Surrogate-model predictions

Compound, Theory, Work of separation W_sep [J/m^2]
Ca2PI(10-14) on top of ScPtSb(110), estimated r2SCAN+rVV10, 0.8
In(101) on top of AcH2(110), estimated r2SCAN+rVV10, 1.3